Please note that all values here are machine-learned estimates of the indicated method's results, not actual calculations or measurements. Some random noise has been added.

In ML-estimated HSE06, the defect-defect binding energy associated with a single Ga atom replacing Ge directly beside Co occupying one Ge site in germanium (remark: all defects neutral) is about 0.4 eV.
For the nearest-neighbour configuration of Se substituting for As and the Si_As substitutional defect in InGaAs2 (P-4m2), we find the ML-estimated HSE06 defect-pair binding energy (all species neutral, positive for attraction) to be about 0.5 eV.
For the vacancy-dopant cluster B2S2V in Si (Fd-3m) (remark: all defects neutral), ML-estimated HSE06 gives the total cluster binding energy as 7.32 eV.
For interstitial vanadium added to a monovacancy with four N substituted in its first shell in silicon, we find the ML-estimated HSE06 interstitial trapping energy (energy before capture minus energy after, neutral charge states throughout) to be about 0.10 eV.
